Formula; Method; Remark; ΔE_form [eV per atom]
Fe₀.₈₄Ta₀.₀₃B₀.₁₁P₀.₀₂ glass; ML-DFT (r2SCAN); a learned potential made the glass; 0.07